Machine-learning estimates, not calculations

crystal  functional  remark  result
Fm-3m Co2FeAl(110) on I-42d CuInS2(101)  ML-r²SCAN+rVV10  this method failed a lab check: work of separation  ideal work of separation (W_sep) 1.76 J/m²
tetragonal NbTe4(100) grown on rhombohedral PtTe(0001)  ML-r²SCAN+rVV10  -  ideal work of separation (W_sep) 0.39 J/m²
trigonal Ag2F(01-11) grown on orthorhombic LiC(101)  ML-r²SCAN+rVV10  this method failed a lab check: work of separation  ideal work of separation (W_sep) 0.83 J/m²
orthorhombic Ru5Si3(110) grown on trigonal MgI2(0001)  ML-r²SCAN+rVV10  this method failed a lab check: work of separation  ideal work of separation (W_sep) 0.52 J/m²
Fm-3m MgO(100) on P42/mnm CoF2(110)  ML-r²SCAN+rVV10  -  ideal work of separation (W_sep) 0.96 J/m²
hexagonal TaB2(10-12) grown on tetragonal W2B(101)  ML-r²SCAN+rVV10  -  ideal work of separation (W_sep) 4.31 J/m²
B2 HoHg(100) grown on rhombohedral Sr2NI(11-20)  ML-r²SCAN+rVV10  this method failed a lab check: work of separation  ideal work of separation (W_sep) 1.34 J/m²
X1 oxyorthosilicate-structured La2SiO5(100) with a CuAu(101) overlayer  ML-r²SCAN+rVV10  this method failed a lab check: a work of adhesion's change between two substrates  separation work 0.92 J/m²